# Properties predicted by machine learning

MgF2 in P6_2
functional: ML-r2SCAN and r2SCAN+rVV10
static dielectric constant: 4.69

amorphous As10Si5Se85
functional: ML-r2SCAN+D3
remark: a learned potential made the glass
predicted gap without tail states: 1.68 eV

C21H15NS2 in P-1, Na(i), Δμ at the growth limit of lowest defect ΔHf
functional: ML-r2SCAN with HSE06 band edges
remark: further charges may be stable
formation energy with Fermi level in mid gap: 1.08 eV

amorphous Ge28P11Te61
functional: an ML model of a learned potential
density: 5.20 g/cm³